Surrogate-model predictions

Task: estimate the ML-predicted HSE06 result for an O interstitial adjacent to a Sc dopant on a Si site in 4H-carborundum (P63mc, #186) (remark: shallow levels aren't counted).
Answer: (-3/-1) CTL below the CBM 0.21 eV

Task: estimate the ML-predicted HSE06 result for B on Hf's site next to interstitial K in HfO2 (Pca21) (remark: shallow levels aren't counted).
Answer: (-2/-1) CTL below the CBM 0.88 eV

Q: What does surrogate HSE06 give for a C interstitial adjacent to a substitutional Ag impurity in elemental silicon-I (remark: shallow levels aren't counted)?
A: The (-2/-1) CTL above the VBM is 1.14 eV.

Task: estimate the ML-HSE06 result for a Cl interstitial adjacent to a Be dopant on an Al site in wurtzite aluminium nitride (remark: shallow levels aren't counted).
Answer: (0/+1) CTL above the VBM 0.49 eV

Q: What does surrogate HSE06 give for a Br dopant on an O site adjacent to a Be dopant on an Al site in θ-aluminum(III) oxide (C2/m, #12)?
A: The pair binding energy for (Be_Al–Br_O)^{•} formed from Be_Al^{×} + Br_O^{•} (> 0 is attractive) is 1.6 eV.

Q: What does ML-predicted HSE06 give for vacancy-assisted diffusion of substitutional Li on Ga sites in wurtzite gallium mononitride (q=-5)?
A: The migration barrier is 1.99 eV.

Q: What does ML-estimated HSE06 give for an O self-interstitial adjacent to a C dopant on an O site in β-gallium sesquioxide (remark: shallow levels aren't counted)?
A: The (+2/+4) CTL above the VBM is 1.8 eV.

Q: What does ML-HSE06 give for a Ni interstitial adjacent to a N interstitial in rutile germanium(IV) oxide?
A: The pair binding energy for neutral pair from neutral constituents (> 0 is attractive) is 1.94 eV.

Q: What does ML-predicted r²SCAN give for Zn migration by the vacancy mechanism in ZrO2 (P21/c) (monoclinic, on Zr's site, paired with a vacancy of Zr, charge -6)?
A: The migration barrier is 2.08 eV.

Task: estimate the ML-predicted r²SCAN result for Ag diffusing interstitially in bixbyite diindium trioxide (q=+2).
Answer: migration barrier 0.65 eV